Estimates for ideal, clean interfaces

Crystal, Theory, Remark, Result
Im-3m Mo(110) on Pnma CaTiO3(100), surrogate r2SCAN+rVV10, this method failed a lab check: work of separation, separation work 2.23 J m-2
C2/m TaSb2(20-1) deposited on P6/mmm BaAg5(10-10), surrogate r2SCAN+rVV10, -, separation work 1.65 J m-2
Pmmn Cu3Al(001) deposited on I-42d CuGaSe2(110), surrogate r2SCAN+rVV10, this method failed a lab check: work of separation, separation work 1.14 J m-2
P-1 CaGe2O5(010) deposited on Pnma GeSe(100), surrogate r2SCAN+rVV10, -, separation work 0.38 J m-2
Zr(0001) on a B-ended MgB2(0001) (aluminium diboride type) substrate, surrogate r2SCAN+rVV10, "this method has passed no lab check, and failed one on pairs that react", ideal work of separation (W_sep) 7.59 J m-2
Cmmm Nb5B6(010) on I4/mcm Hf2Si(101), surrogate r2SCAN+rVV10, -, separation work 4.34 J m-2
Na(110) on a TaSi2(0001) (C40 type) substrate, surrogate r2SCAN+rVV10, "this method has passed no lab check, and failed one on pairs that react", ideal work of separation (W_sep) 1.23 J m-2
Fd-3m LuRh2(100) deposited on Pnma CaTiO3(010), surrogate r2SCAN+rVV10, this method failed a lab check: work of separation, separation work 2.42 J m-2
Pm-3m CuAu3(100) on R-3m LaCuO2(01-12), surrogate r2SCAN+rVV10, this method failed a lab check: work of separation, separation work 1.22 J m-2
Ama2 Sr2SnS4(100) deposited on F-43m CdS(110), surrogate r2SCAN+rVV10, -, separation work 0.8 J m-2
Pm-3m ZrRu(100) on P63/mmc Tc(10-10), surrogate r2SCAN+rVV10, -, separation work 4.6 J m-2
R-3c Ti2O3(11-20) deposited on P-3m1 Ti2O(10-10), surrogate r2SCAN+rVV10, -, separation work 3.51 J m-2
Cmcm ZrSi2(021) deposited on I-42d CuBSe2(101), surrogate r2SCAN+rVV10, this method failed a lab check: work of separation, separation work 1.35 J m-2
Fm-3m LaSb(100) deposited on P4/nmm TaMoN(001), surrogate r2SCAN+rVV10, -, separation work 1.16 J m-2
Fm-3m Cu(100) on F-43m NiMnSb(100), surrogate r2SCAN+rVV10, -, separation work 2.76 J m-2
P6_3/mmc CuS(0001) deposited on P4/mmm NbIr(101), surrogate r2SCAN+rVV10, -, separation work 3.12 J m-2
Pm-3n Nb3Au(111) deposited on P6/mmm LaGa2(0001), surrogate r2SCAN+rVV10, -, separation work 3.93 J m-2
Fm-3m Ni(100) on Fm-3m BaS(100), surrogate r2SCAN+rVV10, this method failed a lab check: work of separation, separation work 1.25 J m-2
P6/mmm LaZn5(10-10) deposited on Pca2_1 Bi2MoO6(100), surrogate r2SCAN+rVV10, this method failed a lab check: work of separation, separation work 2.35 J m-2
Fm-3m Ir(111) on P63/mmc Co(10-10), surrogate r2SCAN+rVV10, -, separation work 4.48 J m-2
Fm-3m La(110) deposited on P-6m2 MoP(10-10), surrogate r2SCAN+rVV10, -, separation work 3.25 J m-2
Pa-3 SrN2O6(100) deposited on Cmce Bi2TeO6(010), surrogate r2SCAN+rVV10, -, separation work 0.65 J m-2
Nb(110) on a CdF2(111) (fluorite type) substrate, surrogate r2SCAN+rVV10, this method failed a lab check: a work of adhesion's change between two substrates, ideal work of separation (W_sep) 1.98 J m-2
F-43m CdSe(110) deposited on R-3c NdAlO3(11-20), surrogate r2SCAN+rVV10, -, separation work 0.69 J m-2